Surrogate-model predictions

## α-GaN, Si on Ga's site next to interstitial Ni
estimated HSE06 results
stabilization energy of the pair in Si_Ga(+1) + Ni_i(+1) → Si_Ga–Ni_i(+2): -0.6 eV

## HfZrO4 [Pc], vacancy on the O sublattice paired with P at a site normally held by Hf at nearest-neighbour distance, an ordered alloy
surrogate HSE06 results
pair binding energy (P_Hf(-3) + v_O(0) → P_Hf–v_O(-3)): 1.33 eV

## β-Si3N4, first-neighbour pair formed by the P_Si substitutional defect and one Li atom in an interstitial position
ML-predicted HSE06 results
binding energy for P_Si(-1) + Li_i(-1) → P_Si–Li_i(-2): 2.45 eV

## β-Ga2O3, In on Ga's site next to Y on Ga's site
surrogate HSE06 results
binding energy (positive if they attract) (In_Ga(0) + Y_Ga(0) → In_Ga–Y_Ga(0)): -0.02 eV

## m-ZrO2, P on O's site next to Ta on Zr's site
estimated HSE06 results
pair binding energy (P_O(-1) + Ta_Zr(+1) → P_O–Ta_Zr(0)): 0.58 eV

## monoclinic HfO2 [P21/c], Cu_i-Li_i pair
estimated HSE06 results
fixed-charge binding energy (q = +4): -0.4 eV

## bixbyite In2O3, Be occupying one In site and substitutional Si on the O site side by side
ML-predicted HSE06 results
binding energy evaluated at mid-gap: 4.42 eV

## wurtzite ZnO, nearest-neighbor pair of Sc at a Zn site and S at an O site
ML-HSE06 results
fixed-charge binding energy (q = +1): -0.22 eV

## 4H-SiC, Mg substituting for Si next to an extra, interstitial Mn atom
ML-predicted HSE06 results
binding energy (Fermi level at mid-gap): 2.3 eV

## zinc-blende GaAs [F-43m], Mg_Ga-Zr_Ga pair
ML-estimated HSE06 results
pair binding energy (Mg_Ga(-1) + Zr_Ga(+1) → Mg_Ga–Zr_Ga(0)): 0.3 eV

## α-Al2O3, S on O's site next to Sn on Al's site
ML-predicted HSE06 results
energy released by the reaction S_O(0) + Sn_Al(-1) → S_O–Sn_Al(-1): 0.58 eV

## silicon, nearest-neighbor pair of a sodium atom at an interstitial site and molybdenum replacing a silicon atom
surrogate HSE06 results
complex binding energy for total charge 0: 0.34 eV

## crystalline InGaZnO4, with Ga and Zn ordered in rows, Hf_Zn substitution paired with a vacant gallium site
surrogate HSE06 results
binding energy associated with Hf_Zn(+2) + v_Ga(-3) → Hf_Zn–v_Ga(-1): 2.37 eV

## Cu2O [Pn-3m], C_Cu-Re_Cu complex
ML-predicted HSE06 results
defect-pair binding energy for C_Cu(+1) + Re_Cu(+1) → C_Cu–Re_Cu(+2): 0.24 eV

## zinc-blende CdTe [F-43m], P_Cd-Ni_i complex
ML-HSE06 results
energy gain upon P_Cd(-1) + Ni_i(0) → P_Cd–Ni_i(-1): 0.54 eV

## rutile GeO2, F atom at an interstitial site beside substitutional C on the O sublattice
ML-estimated HSE06 results
Fermi-level-dependent binding energy at mid-gap: 2.12 eV

## orthorhombic Si2N2O, Re on Si's site next to Zn on Si's site
ML-HSE06 results
binding energy (positive if they attract) (Re_Si(+2) + Zn_Si(0) → Re_Si–Zn_Si(+2)): 1.72 eV

## anatase TiO2, H interstitial immediately neighbouring Cl substituting for O
ML-predicted HSE06 results
binding energy (positive if they attract) (Cl_O(+7) + H_i(+1) → Cl_O–H_i(+8)): -0.42 eV

## 2H-WS2 [P63/mmc], complex of a Re_W substitution and an Y atom occupying a W site
ML-predicted HSE06 results
reaction energy gain for Re_W(+1) + Y_W(-1) → Re_W–Y_W(0): 0.63 eV

## wurtzite AlN [P63mc], C on N's site next to In on Al's site
estimated HSE06 results
stabilization energy of the pair in C_N(+3) + In_Al(0) → C_N–In_Al(+3): 0.92 eV

## antiferrodistortive SrTiO3, N_i defect in the first coordination shell of substitutional Sc on the Ti site
surrogate HSE06 results
binding energy with pair and constituents neutral: 1.63 eV

## zinc-blende SiGe, Zr on Si's site next to interstitial H, an ordered alloy
ML-predicted HSE06 results
binding energy (positive if they attract) (Zr_Si(0) + H_i(-1) → Zr_Si–H_i(-1)): 0.35 eV

## h-BN [P63/mmc], interstitial Cr next to interstitial H
estimated HSE06 results
association energy for Cr_i(+1) + H_i(0) → Cr_i–H_i(+1): 3.19 eV

## alpha-quartz SiO2 [P3221], nearest-neighbor pair of a Ca_Si substitution and C on the O site
ML-HSE06 results
pair binding energy at total charge -4: -2.77 eV